Surrogate-model predictions

Task: estimate the estimated r2SCAN+rVV10 result for P63/mmc Pt2B(0001) on P42/mnm Ti2N(110).
Answer: work of separation 5.04 J/m2